{"compound": "CdTe/Hg0.3125Mg0.6875Se0.1875Te0.8125 on CdTe(001)", "method": "ML-HSE06 + spin-orbit coupling", "remark": "this method failed a lab check", "barrier height for electrons going from the first layer to the second layer [eV]": -0.02}
{"compound": "InxGa1−xP (x = 0.25)–GaP heterointerface grown on Al0.75Ga0.25P(110)", "method": "ML-HSE06 + spin-orbit coupling", "remark": "this method failed a lab check", "barrier height for electrons going from the first layer to the second layer [eV]": 0.17}
{"compound": "Zn0.1875Cd0.5625Mg0.25S0.9375Te0.0625/Al0.6875Ga0.3125As0.875P0.125 on ZnSe(001)", "method": "ML-HSE06 + spin-orbit coupling", "remark": "this method failed a lab check", "barrier height for electrons going from the first layer to the second layer [eV]": 0.64}
{"compound": "AlN–In0.3125Al0.4375Ga0.25Sb heterointerface grown on InAs(001)", "method": "ML-HSE06 + spin-orbit coupling", "remark": "this method failed a lab check", "barrier height for electrons going from the first layer to the second layer [eV]": -0.09}
{"compound": "CdSe–Zn0.1875Cd0.5Mg0.3125S0.4375Se0.5625 heterointerface grown on Zn0.125Cd0.875Se(001)", "method": "ML-HSE06 + spin-orbit coupling", "remark": "this method failed a lab check", "barrier height for electrons going from the first layer to the second layer [eV]": 0.51}
{"compound": "In0.5625Al0.0625Ga0.375As–In0.75Ga0.25As0.875P0.125 heterointerface grown on InAs(001)", "method": "ML-HSE06 + spin-orbit coupling", "remark": "this method failed a lab check", "barrier height for electrons going from the first layer to the second layer [eV]": -0.05}
{"compound": "InAs–In0.125Al0.875As0.125Sb0.875 heterointerface grown on AlAs0.25Sb0.75(001)", "method": "ML-HSE06 + spin-orbit coupling", "remark": "this method failed a lab check", "barrier height for electrons going from the first layer to the second layer [eV]": 1.31}
{"compound": "In0.25Ga0.75As0.25Sb0.75/InAs on AlSb(001)", "method": "ML-HSE06 + spin-orbit coupling", "remark": "this method failed a lab check", "barrier height for electrons going from the first layer to the second layer [eV]": -0.49}